We used a machine-learned model to estimate what the named method would give for every value below; these are not calculations or measurements. Some random noise has been added.

Here the interfacial segregation energy (energy at the preferred interface site, taking the semiconductor interior as zero) for the Cr_i defect at the plane of contact between scandium monosilicide and SiGe (110) (remark: an idealized interface) is given by surrogate r2SCAN as -1.88 eV.
Method: surrogate r2SCAN; property: bulk-to-interface transfer energy (dopant energy at the best interface site minus that in the semiconductor); structure: the Ru2Si/germanium (110) interface with aluminum on a host lattice site (remark: an idealized interface); value: -1.0 eV.
With exchange and correlation described by surrogate r2SCAN, the interface segregation energy for an extra cobalt atom between lattice sites at the junction of osmium (hcp) and SiGe (100) (remark: an idealized interface) is -2.5 eV.
If surrogate r2SCAN is used for tungsten diphosphide (relaxed from COD 1537273) on silicon (111) with interstitial sodium at the interface (remark: an idealized interface), the resulting bulk-to-interface segregation energy is -1.67 eV.
The predicted best-site segregation energy (interface minus semiconductor interior) for one boron atom in place of a host Si atom at the interface that silicon (110) forms with ZrVSi (relaxed from COD 9008332) (remark: an idealized interface), using surrogate r2SCAN, is about -0.8 eV.
What does surrogate r2SCAN give for the interface segregation energy (lowest-energy interface site minus semiconductor bulk site) of tellurium on the Si sublattice at the boundary between silicon (111) and a film of CaAl2 (remark: an idealized interface)? about -2.7 eV.
For the dopant segregation energy (best interface site relative to the semiconductor interior, negative if the interface is preferred) for an extra silver atom between lattice sites at the zirconium monosilicide/germanium (100) interface (remark: an idealized interface), the surrogate r2SCAN value is -2.2 eV.
Estimated interface segregation energy (lowest-energy interface site minus semiconductor bulk site) for cobalt at an interstitial site at the buried interface of dizirconium silicide-covered germanium (100) (remark: an idealized interface) (surrogate r2SCAN): -2.44 eV.
What does surrogate r2SCAN give for the segregation energy (negative when the best interface site is more stable than a site inside the semiconductor) of the a-HfO1.22N0.52/SiGe (100) heterointerface hosting an interstitial sodium atom (remark: an idealized interface; a learned potential made the glass)? -2.62 eV.
Surrogate r2SCAN | an extra cobalt atom between lattice sites located at the SiGe (110)/lutetium boundary (remark: an idealized interface) | minimum segregation energy (interface minus semiconductor interior, at the most favourable site) | about -2.3 eV
Here the best-site segregation energy (interface minus semiconductor interior) for an interface between palladium and SiGe (100) containing magnesium at a site normally held by Si (remark: an idealized interface) is given by surrogate r2SCAN as about -2.55 eV.
Surrogate r2SCAN puts the best-site segregation energy for the tungsten disilicide/silicon (100) interface with gallium on the Si sublattice (remark: an idealized interface) at -0.8 eV.
The surrogate r2SCAN functional places the solute segregation energy (energy with the dopant at its preferred interface site less that with it in the semiconductor) for an extra iron atom between lattice sites at an interface site in the tantalum diboride (AlB2 type)/silicon (111) stack (remark: an idealized interface) at -1.9 eV.
Property: segregation energy (minimum dopant energy over interface sites minus its energy within the semiconductor); system: an interstitial hydrogen atom where antimony meets silicon (111) (remark: an idealized interface); surrogate r2SCAN value: -0.8 eV.
For the interfacial segregation energy for substitutional sulfur placed at the hafnium dihydride-on-silicon (111) interface (remark: an idealized interface), the surrogate r2SCAN value is about -2.9 eV.
